Compound & Symmetry & Case & Functional & Remark & Result \\
\hline
non-crystalline silicon aluminum titanium oxynitride (Al/(Si+Al+Ti) = 0.07, Ti/(Si+Al+Ti) = 0.06, N/(N+O) = 0.22) & - & - & ML-HSE06 & a learned potential made the glass & estimated gap with tail states 3.53 eV \\
Tl2CoMn3(CrO4)6 & #1 & - & ML-r2SCAN+U & - & hole mass 11.4 m_e \\
InxGa1−xAs (x = 0.6875)/In0.0625Ga0.9375As0.9375P0.0625 heterojunction on a (110) GaAs substrate & - & - & ML-HSE06 + spin-orbit coupling & this method failed a lab check & hole barrier from the first layer into the second 0.31 eV \\
I4/m Nb5Te4(100) on R-3m B(01-12) & - & - & ML-r2SCAN+rVV10 with HSE06 band edges & this method failed a lab check & electron barrier 1.31 eV \\
Ni-Ga-Ru-Bi compound Ni4GaRu2Bi & #187 & - & ML-r2SCAN & - & plasma frequency 3.86 eV \\
non-crystalline C-H-Si-N (21 at.% H, 10 at.% Si and 9 at.% N, balance C, 3.075 g/cm3) & - & - & ML-r2SCAN+rVV10 & a learned potential made the glass & Young's modulus 457 GPa \\
iridium arsenide IrAs4 & #87 & - & ML-r2SCAN & - & shear modulus 68 GPa \\
Na3C2As & P-3m1 & (0001) surface & ML-r2SCAN & - & work function 2.19 eV \\